Neural-network predictions for real and hypothetical materials (not calculations).

[ML-r2SCAN meta-GGA] crystalline Ni3Tc on amorphous Al2O3 (remark: a learned potential made the glass): unrelaxed work of separation = 1.58 J/m²
[ML-r2SCAN meta-GGA] crystalline HfWC2 on amorphous SiO2 (remark: a learned potential made the glass): unrelaxed work of separation = 1.08 J/m²
[ML-r2SCAN meta-GGA] HfSiO4/Tl interface (remark: a learned potential made the glass): unrelaxed work of separation = 0.23 J/m²
[ML-r2SCAN meta-GGA] Ti3Ba on amorphous ZrO2 (remark: a learned potential made the glass): unrelaxed work of separation = 2.91 J/m²
[ML-r2SCAN meta-GGA] Co3Ag on amorphous Al2O3 with 2 O/nm² between them (remark: a learned potential made the glass): unrelaxed work of separation = 1.44 J/m²
[ML-r2SCAN meta-GGA] Sr3Ga on amorphous ZrO2 (remark: a learned potential made the glass): unrelaxed work of separation = 3.00 J/m²
[ML-r2SCAN meta-GGA] ZrO2/PtZn interface (remark: a learned potential made the glass): unrelaxed work of separation = 1.41 J/m²
[ML-r2SCAN meta-GGA] HfSiO4/Ru3Lu interface, interfacial oxygen 7 nm⁻² (remark: a learned potential made the glass): unrelaxed work of separation = 2.43 J/m²
[ML-r2SCAN meta-GGA] Al2O3/crystalline CdTi interface (remark: a learned potential made the glass): unrelaxed work of separation = 2.30 J/m²
[ML-r2SCAN meta-GGA] SiO2/WPt interface (remark: a learned potential made the glass): unrelaxed work of separation = 0.77 J/m²
[ML-r2SCAN meta-GGA] crystalline Tc3Al on amorphous ZrO2 (remark: a learned potential made the glass): unrelaxed work of separation = 2.18 J/m²
[ML-r2SCAN meta-GGA] HfO2/PtIn interface (remark: a learned potential made the glass): unrelaxed work of separation = 0.83 J/m²